Estimates for ideal, clean interfaces

According to surrogate r²SCAN+rVV10, K(110) on Ni2B(112) (CuAl2 structure) (remark: this method has passed no lab check, and failed one on pairs that react) has a W_sep of 1.4 J m-2.
According to surrogate r²SCAN+rVV10, R-3m Tl2O(0001) on Fm-3m SnF3(111) has a W_sep of 0.3 J m-2.
According to surrogate r²SCAN+rVV10, the Nb5Ge3(110) [I4/mcm]/YH2(110) [Fm-3m] interface has a W_sep of 2.3 J m-2.
According to surrogate r²SCAN+rVV10, the Ta2B(211) [I4/mcm]/ErNiSb(110) [F-43m] interface (remark: this method failed a lab check: work of separation) has a W_sep of 3 J m-2.
According to surrogate r²SCAN+rVV10, the CoAl(110)/zinc blende-structured BN(110) interface (remark: this method failed its lab check) has a W_sep of 2.1 J m-2.
At the surrogate r²SCAN+rVV10 level, the Sr(10-10) [P63/mmc]/Mo2N(001) [I41/amd] interface shows a W_sep of 1.7 J m-2.
At the surrogate r²SCAN+rVV10 level, the ThRh3(111) [Pm-3m]/AlInAs2(100) [P-4m2] [zincblende (110)] interface (remark: this method failed a lab check: work of separation) shows a W_sep of 2.8 J m-2.
According to surrogate r²SCAN+rVV10, the MoO2(10-1) [P21/c]/MoN(10-11) [P63mc] interface has a W_sep of 2.8 J m-2.
At the surrogate r²SCAN+rVV10 level, the TlCl(110) [Pm-3m]/B6O(0001) [R-3m] interface shows a W_sep of 0.9 J m-2.
According to surrogate r²SCAN+rVV10, the NiSi(001) [Pnma]/BaZnOS(110) [Cmcm] interface (remark: this method failed a lab check: work of separation) has a W_sep of 1.9 J m-2.
According to surrogate r²SCAN+rVV10, R-3m Sb(0001) on Fm-3m LaN(100) (remark: this method failed a lab check: work of separation) has a W_sep of 0.7 J m-2.
At the surrogate r²SCAN+rVV10 level, the YZn(100) [Pm-3m]/SrMg2N2(10-11) [P-3m1] interface (remark: this method failed a lab check: work of separation) shows a W_sep of 1.5 J m-2.
At the surrogate r²SCAN+rVV10 level, the Cu(001)/La-ended La2SiO5(010) interface (remark: this method failed a lab check: a work of adhesion's change between two substrates) shows a W_sep of 1 J m-2.
At the surrogate r²SCAN+rVV10 level, the PrB6(111) [Pm-3m]/Ag(100) [Fm-3m] interface shows a W_sep of 1.5 J m-2.
At the surrogate r²SCAN+rVV10 level, the Co(110) [Fm-3m]/Co2MnGa(110) [Fm-3m] interface shows a W_sep of 4.6 J m-2.
At the surrogate r²SCAN+rVV10 level, the PdHg(101) [P4/mmm]/InF3(10-14) [R-3c] interface (remark: this method failed a lab check: work of separation) shows a W_sep of 0.8 J m-2.
According to surrogate r²SCAN+rVV10, Pm-3m ScPt(111) on R-3m NaErS2(10-14) (remark: this method failed a lab check: work of separation) has a W_sep of 1.3 J m-2.
At the surrogate r²SCAN+rVV10 level, I4/m Ta4N5(100) on Pnma Ru2Si(100) shows a W_sep of 3.8 J m-2.
According to surrogate r²SCAN+rVV10, Fm-3m Ni(111) on C2/m TiO(20-1) has a W_sep of 3.6 J m-2.
At the surrogate r²SCAN+rVV10 level, the ZrMo2(100) [Fd-3m]/PtGe2(110) [Pnnm] interface shows a W_sep of 3.7 J m-2.
According to surrogate r²SCAN+rVV10, the YPt3(111) [Pm-3m]/SnF4(001) [I4/mmm] interface (remark: this method failed a lab check: work of separation) has a W_sep of 0.9 J m-2.
At the surrogate r²SCAN+rVV10 level, the CuAl2(110) [I4/mcm]/Sb2Te(0001) [P-3m1] interface shows a W_sep of 0.9 J m-2.
According to surrogate r²SCAN+rVV10, the ScAs(100) [Fm-3m]/TaN(11-20) [P-6m2] interface has a W_sep of 2.1 J m-2.
According to surrogate r²SCAN+rVV10, I4/mcm Ta5Si3(110) on P213 RuGe(110) (remark: this method failed a lab check: work of separation) has a W_sep of 4.3 J m-2.